Machine-learning estimates, not calculations

- CuPd(110) bonded to yttrium disilicate (110): ML-predicted r²SCAN+rVV10 (remark: this method failed a lab check: a work of adhesion's change between two substrates) ideal work of separation (W$_{sep}$) 1.08 J/m2
- antimony(0001) bonded to zirconium disilicide (001): ML-predicted r²SCAN+rVV10 (remark: this method has passed no lab check, and failed one on pairs that react) ideal work of separation (W$_{sep}$) 0.82 J/m2
- C40 tantalum digermanide (10$\bar{1}$0)/tetragonal zirconium monosulfide (001): ML-predicted r²SCAN+rVV10 separation work 1.42 J/m2
- orthorhombic SrNbO$_{3}$(101)/orthorhombic SRO(010): ML-predicted r²SCAN+rVV10 separation work 3.91 J/m2
- body-centered tetragonal indium(001)/B20 PdGa(100): ML-predicted r²SCAN+rVV10 separation work 1.69 J/m2
- Fm-3m PrH2(111) on P-6m2 WC(10-10): ML-predicted r²SCAN+rVV10 separation work 2.97 J/m2
- trigonal CaMg$_{2}$Bi$_{2}$(0001)/silica(101) [P4$_{1}$2$_{1}$2]: ML-predicted r²SCAN+rVV10 separation work 1.89 J/m2
- bcc sodium(100)/orthorhombic Pd$_{2}$B(010): ML-predicted r²SCAN+rVV10 separation work 1.78 J/m2
- cubic vanadium nitride (100)/hexagonal lanthanum fluoride selenide (10$\bar{1}$0): ML-predicted r²SCAN+rVV10 (remark: this method failed a lab check: work of separation) separation work 0.69 J/m2
- tetragonal copper dialuminide (110)/monoclinic arsenic telluride (001): ML-predicted r²SCAN+rVV10 (remark: this method failed a lab check: work of separation) separation work 0.92 J/m2
- Im-3m Cr(110) on P4/mbm Hf3Ge2(100): ML-predicted r²SCAN+rVV10 separation work 3.37 J/m2
- cubic zinc sulfide (111)B/cubic scandium nitride (100): ML-predicted r²SCAN+rVV10 separation work 0.92 J/m2
- β-Ta$_{2}$N(0001)/cubic dysprosium dihydride (111): ML-predicted r²SCAN+rVV10 separation work 2.61 J/m2
- P63/mmc Ta4AlC3(0001) on Fm-3m LaMg3(100): ML-predicted r²SCAN+rVV10 separation work 2.48 J/m2
- Pm-3m SrTiO3(110) on R-3m RbYS2(0001): ML-predicted r²SCAN+rVV10 separation work 0.27 J/m2
- I4/mmm Bi2O2Se(112) on Pnma BaI2(101): ML-predicted r²SCAN+rVV10 separation work 0.63 J/m2